RbAgI₆ (Cmce) by ML-r2SCAN+rVV10 shifted to the HSE06 gap -> ideal solar conversion efficiency of a 0.5 micron thick PV cell without phonon-assisted absorption 20 %
SrZnNi(PO₄)₂ (R3̄m), calculated at 300 K by ML-r2SCAN+U -> 4ph percentage of the scattering rate of heat-carrying modes 13